Rough figures, taken from calculations and perturbed at random

4H-SiC, Al on Si's site next to As on Si's site by approximate HSE06 => binding energy with the Fermi level at the valence band's top 0.49 eV
α-quartz SiO2, S at an O site next to a Li_i interstitial by approximate HSE06 (remark: the host may rearrange around S_O–Li_i(-1); the host may rearrange around Li_i(-1)) => binding energy (positive if they attract) (S_O(0) + Li_i(-1) → S_O–Li_i(-1)) 0.72 eV
zinc-blende GaAs (F-43m), Te_As substitutional defect as a nearest neighbour of the Te-on-As substitution by approximate HSE06 => stabilization energy of the pair in Te_As(+1) + Te_As(+1) → Te_As–Te_As(+2) -0.26 eV
cubic ZnTe, Cl on Te's site next to P on Te's site by approximate HSE06 => binding energy (positive if they attract) (Cl_Te(+1) + P_Te(-1) → Cl_Te–P_Te(0)) 0.41 eV
cubic BN, vacancy on the N sublattice adjacent to C occupying one B site by approximate HSE06 (remark: C_B–v_N(-2) can rearrange into a lower defect; the host may rearrange around C_B–v_N(-2); C_B–v_N can rearrange into a lower defect; v_N can rearrange into a lower defect) => binding energy associated with C_B(-1) + v_N(-1) → C_B–v_N(-2) 3.42 eV
hexagonal La2O3, first-neighbour pair formed by Sr at a site normally held by La and Sr on the La sublattice by approximate HSE06 => binding energy (Fermi level at mid-gap) 0.16 eV
diamond cubic Si (Fd-3m), interstitial Fe atom directly beside a single Ge atom replacing Si by approximate HSE06 => defect-pair binding energy for Ge_Si(0) + Fe_i(+1) → Ge_Si–Fe_i(+1) 0.22 eV
wurtzite GaN, Li on the Ga site next to substitutional Li on the Ga sublattice by approximate HSE06 (remark: the host may rearrange around Li_Ga–Li_Ga(0)) => binding energy, neutral complex from neutral partners 2.33 eV
ferroelectric orthorhombic HfO2, first-neighbour pair formed by the Zr_Hf substitutional defect and one Sc atom in place of a host Hf atom by approximate HSE06 => complex binding energy with E_F at mid-gap 0.26 eV
2H-AlN, Ca_Al-Zr_Al pair by approximate HSE06 => binding energy evaluated at the conduction band's bottom -0.21 eV
zincite (ZnO), Ag on the Zn sublattice adjacent to Na substituting for Zn by approximate HSE06 (remark: a level of Na_Zn may be missing) => binding energy of the neutral pair 0.91 eV
Hf0.5Zr0.5O2 in hafnia's polar orthorhombic form, with Hf and Zr in alternate (001) planes, La substituting for Zr with Sc occupying one Hf site as its nearest neighbour by approximate HSE06 (remark: the host may rearrange around La_Zr–Sc_Hf(+2); the host may rearrange around La_Zr(+2); the host may rearrange around Sc_Hf(+1)) => binding energy (positive if they attract) (Fermi level at the host's own trapped hole's level) 0.91 eV
monoclinic Ga2O3, complex of silicon in place of one gallium atom and tin at a gallium site by approximate HSE06 => E_B (neutral) -0.37 eV
bixbyite In2O3, Zr on In's site next to interstitial O by approximate HSE06 => fixed-charge binding energy for Zr_In(+1) + O_i(+1) → Zr_In–O_i(+2) -0.1 eV
fluorite CaF2, vacant Ca site next to a Ca vacancy by approximate HSE06 (remark: the host may rearrange around v_Ca–v_Ca(-2)) => binding energy of the complex formed via v_Ca(-1) + v_Ca(-1) → v_Ca–v_Ca(-2) 1.37 eV
crystalline InGaZnO4, with Ga and Zn ordered in rows, V_Ga-V_O pair by approximate HSE06 (remark: the host may rearrange around v_Ga(0); v_Ga can rearrange into a lower defect) => equilibrium binding energy at mid-gap 2.61 eV
rhombohedral LaAlO3, Mg_Al-V_La complex by approximate HSE06 => binding energy (attraction positive) for Mg_Al(-1) + v_La(-3) → Mg_Al–v_La(-4) -0.47 eV
sapphire (Al2O3), Hf substituting for Al with an extra H atom between lattice sites as its nearest neighbour by approximate HSE06 => complex binding energy, Hf_Al(-1) + H_i(-1) → Hf_Al–H_i(-2) 1.24 eV
zinc-blende GaP, vacancy of P next to interstitial H by approximate HSE06 (remark: v_P–H_i can rearrange into a lower defect; v_P can rearrange into a lower defect) => binding energy of the +2 complex 1.49 eV
C (Fd-3m), silicon atom occupying a carbon site paired with a tin atom occupying a carbon site by approximate HSE06 => binding energy for all-neutral constituents -3.7 eV
2H-WS2 (P63/mmc), Cl substituting for S paired with a V_S vacancy by approximate HSE06 => binding energy of the -1 complex 0.78 eV
hafnon, HfSiO4, nearest-neighbour configuration of one H atom in an interstitial position and a vacant O site by approximate HSE06 (remark: some electrons of v_O(-3) may be the host's own) => binding energy when E_F lies at the conduction band's bottom -0.53 eV
cubic Y2O3 (Ia-3), Zr_Y substitutional defect in the first coordination shell of a vacant O site by approximate HSE06 => binding energy (positive if they attract) (Zr_Y(+1) + v_O(+1) → Zr_Y–v_O(+2)) 0.04 eV
In0.5Ga0.5As, with In and Ga in alternate (001) planes (the real alloy is mostly random), nearest-neighbor pair of Sn at an In site and S substituting for As by approximate HSE06 => binding energy at E_F = the conduction band's bottom -0.4 eV